Machine-learning estimates, not calculations

At the ML-HSE06 level, the nearest-neighbour pair of substitutional Ca on the Hf site and one Re atom in place of a host Hf atom in monoclinic HfO2 (remark: shallow levels aren't counted) shows a transition level above valence band (+3/+1) of 0.5 eV.

At the ML-HSE06 level, C substituting for Al directly beside As at a site normally held by O in alpha-Al2O3 (remark: shallow levels aren't counted) shows a +1/0 charge-state transition energy above the VBM of 2.48 eV.

According to ML-estimated HSE06, the N_Si-Se_Si pair in 4H-SiC (remark: shallow levels aren't counted) has a thermodynamic +3/+2 level above the valence band of 0.82 eV.

According to ML-HSE06, C on O's site next to interstitial Li in alpha-quartz SiO2 (remark: shallow levels aren't counted) has a 0/-1 ionization level above the VBM of 4.35 eV.

At the ML-estimated HSE06 level, Si on Ga's site next to interstitial Ni in wurtzite GaN (P63mc) (remark: shallow levels aren't counted) shows a transition level above valence band (+3/+2) of 0.19 eV.